Surrogate-model predictions

With ML-estimated r2SCAN+rVV10, we obtain for F-43m CdSe(100) on Fm-3m MgO(100) a work of separation per unit area of 0.6 J m-2. Calculations on V3B4(001) deposited on InBi(001) with ML-estimated r2SCAN+rVV10 yield a work of separation per unit area of 2.36 J m-2. Calculations on P63/mmc Os(0001) on Pm-3n V3Sn(100) with ML-estimated r2SCAN+rVV10 yield a work of separation per unit area of 4.77 J m-2. With ML-estimated r2SCAN+rVV10, we obtain for Fm-3m AcH2(111) on Pm-3m Ni3Si(110) a work of separation per unit area of 2.99 J m-2. Calculations on Pnma YScO3(001) on F-43m SiGe(110) with ML-estimated r2SCAN+rVV10 yield a work of separation per unit area of 2.07 J m-2. Calculations on CuAu3(111) deposited on hexagonal NbN(10-11) with ML-estimated r2SCAN+rVV10 yield a work of separation per unit area of 3.33 J m-2. With ML-estimated r2SCAN+rVV10, we obtain for Bi2Ru2O7(111) deposited on CaPtO3(010) (remark: this method failed a lab check: work of separation) a work of separation per unit area of 2.15 J m-2. With ML-estimated r2SCAN+rVV10, we obtain for P-3m1 CaZn2P2(10-11) on P4mm BaTiO3(100) a work of separation per unit area of 1.27 J m-2.